ZrTi2Pd4Sb4 in I-42m
functional: ML-r²SCAN
me*: 1.22 mₑ

orthorhombic SnRb2I in Pnma, orthorhombic
functional: ML-r2SCAN+rVV10
me*: 0.73 mₑ

monoclinic AgCsTe2 in C2/m, monoclinic
functional: ML-r2SCAN+rVV10
me*: 0.40 mₑ

monoclinic C12H12ScO2P in P21, monoclinic
functional: ML-r2SCAN+rVV10
me*: 6.1 mₑ